Machine-learning estimates, not calculations

Compound, Method, Remark, Ideal work of separation (W_sep) [J/m^2]
P63/mcm Sc5Si3(0001) on C2/m Gd3BiO3(001), estimated r2SCAN+rVV10, this method failed a lab check: work of separation, 2.24
TiAl(101) on a TiSb2(112) substrate, estimated r2SCAN+rVV10, -, 2.54